Surrogate-model predictions for known or invented materials (not calculations).

VN (100)/ML PtSe₂; ML-r²SCAN+rVV10 with HSE06 band edges (remark: this method failed a lab check); Schottky barrier height for electrons 0.5 eV
1T-TaS₂/ML BiOI; ML-r²SCAN+rVV10 with HSE06 band edges (remark: this method failed a lab check); Schottky barrier height for electrons 0.4 eV
Rh (110)/ML HfS₂; ML-r²SCAN+rVV10 with HSE06 band edges (remark: this method failed a lab check); Schottky barrier height for electrons 0.6 eV
Rh (111)/ML α-In₂Se₃ (tetrahedral In down); ML-r²SCAN+rVV10 with HSE06 band edges (remark: this method failed a lab check); Schottky barrier height for electrons 0.5 eV
CuZn (110)/ML antimonene; ML-r²SCAN+rVV10 with HSE06 band edges (remark: this method failed a lab check); Schottky barrier height for electrons 0.6 eV
NbS₂/ML MoSSe (S side down); ML-r²SCAN+rVV10 with HSE06 band edges (remark: this method failed a lab check); Schottky barrier height for electrons 1.5 eV
Ru (0001)/ML Bi₂Te₃; ML-r²SCAN+rVV10 with HSE06 band edges (remark: this method failed a lab check); Schottky barrier height for electrons -0.7 eV
Pd (100)/ML Bi₂Se₃; ML-r²SCAN+rVV10 with HSE06 band edges (remark: this method failed a lab check); Schottky barrier height for electrons -0.5 eV
AuAl₂ (111)/ML MoSSe (S side down); ML-r²SCAN+rVV10 with HSE06 band edges (remark: this method failed a lab check); Schottky barrier height for electrons 0.4 eV
Cu (111)/ML ZrNCl; ML-r²SCAN+rVV10 with HSE06 band edges (remark: this method failed a lab check); Schottky barrier height for electrons 0.2 eV
ZrSiS/ML PdS₂; ML-r²SCAN+rVV10 with HSE06 band edges (remark: this method failed a lab check); Schottky barrier height for electrons 0.8 eV
Sb (01-12)/ML ZrSe₂; ML-r²SCAN+rVV10 with HSE06 band edges (remark: this method failed a lab check); Schottky barrier height for electrons 0.2 eV